Predictions of a model fitted to DFT for real and hypothetical materials (not calculations):

Calculations on ZrO2(100) (P42/nmc) on RuP2(101) (Pnnm) with ML-r2SCAN+rVV10 (remark: this method failed a lab check) yield a work of separation W_sep of 1.45 J m-2.
Calculations on the (241) facet of AsCdFrS2 (Cmme, no. 67) (from the bulk band edges) with ML-r2SCAN+rVV10 yield a valence band maximum below the vacuum level of 4.59 eV.
Calculations on BaAlPSe4 (Fdd2) with ML-r2SCAN+rVV10 yield an electron band mass of 1.04 m₀.
Calculations on OsSb3V (P-4c2, no. 116) with ML-DFT-HSE06 yield an estimated electronic band gap of 0.33 eV.
With ML-DFT-r2SCAN, we obtain for the (010) facet of Ba5Re2Se13Ti2 (Cmcm, no. 63) a valence band maximum below the vacuum level of 4.00 eV.
With ML-DFT-r2SCAN, we obtain for the (0001) surface of Y5Co2B6 (R-3m) a work function Φ of 3.51 eV.
Calculations on Heusler AlCu2Sc with ML-DFT-r2SCAN yield a plasma energy of 5.23 eV.
With ML-DFT-r2SCAN, we obtain for Bi2C (P-3m1, no. 164) an electron-phonon resistivity at 300 K of 21.5 μΩ cm.
Calculations on GaAs0.1875Sb0.8125/In0.875Ga0.125As0.6875P0.3125 on GaSb(001) with ML-HSE06 with spin–orbit coupling (remark: this method failed a lab check) yield a conduction band offset ΔEc (positive if lower in GaAs0.1875Sb0.8125) of -0.49 eV.
With ML-r2SCAN+rVV10, we obtain for ZnS(110) (F-43m) on In2Si2O7(110) (C2/m) (remark: this method failed a lab check) a work of separation W_sep of 0.85 J m-2.
With ML-r2SCAN+rVV10, we obtain for CsFe2S3 (Cmcm, no. 63) (remark: without LO-TO splitting) an ω_max(Γ) of 406 cm-1.
Calculations on the (112) facet of ordered Rb0.5K1.5Te (P-4m2, no. 115) (from the bulk band edges) with ML-r2SCAN+rVV10 yield a valence band maximum below the vacuum level of 3.72 eV.
Calculations on CdNa2S4Sn (I-4, no. 82) with ML-DFT-HSE06 yield an estimated electronic band gap of 3.02 eV.
Calculations on amorphous Ta0.6La0.4O2.1 on GaN with ML-r2SCAN with hybrid band edges (remark: a learned potential made the glass; this method failed a lab check) yield an electron tunneling barrier of 1.69 eV.
With ML-DFT-HSE06, we obtain for Sr3Sc3In4Ga4 (P42/mnm) an estimated electronic band gap of 0.00 eV.
With ML-r2SCAN+rVV10 with HSE06 band edges, we obtain for Sm on Pd's site in PdGeO4 (C2/m) (remark: further charges may be stable; 4f levels left out) a transition level ε(1-/0) measured from the VBM of 1.42 eV.
With ML-HSE06 on a learned potential's paths, we obtain for Bi vacancy (V_Bi) diffusion in BiIn3Na8O10 (P-42m, no. 111) (ion charge: 3, path: the easiest) a diffusion barrier of 2.29 eV.
Calculations on Mg7Zr (I4/mmm, no. 139) with ML-DFT-r2SCAN yield a direction-averaged coefficient of linear thermal expansion (CLTE) at 300 K of 17.4 ppm/°C.
Calculations on Rh7V3 (C2/m, no. 12) with ML-DFT-r2SCAN yield a modulus of elasticity in shear of 136 GPa.
Calculations on the (001) surface of NdAg2Ge2 (I4/mmm) with ML-DFT-r2SCAN yield a specific surface energy of 1.12 J m-2.
Calculations on a-B0.42Si0.25La0.23Al0.1O1.63 with ML-r2SCAN+rVV10 (remark: a learned potential made the glass) yield a formation energy per atom (E_form) of -3.04 eV/atom.
Calculations on the Al0.1875In0.8125As/AlSb0.5625As0.4375 interface, pseudomorphic on Al0.1875Ga0.8125P(001) with ML-HSE06 with spin–orbit coupling (remark: this method failed a lab check) yield a conduction band offset ΔEc (positive if lower in In0.8125Al0.1875As) of 0.14 eV.
With ML-DFT-r2SCAN, we obtain for SnHf in contact with Al2O3 (remark: a learned potential made the glass) a W_sep (unrelaxed) of 1.03 J m-2.
With ML-r2SCAN+rVV10 with HSE06 band edges, we obtain for W(100) (Im-3m) on Zn2V2O7(021) (C2/m) (remark: this method failed a lab check) an Ec − EF at the interface of 0.33 eV.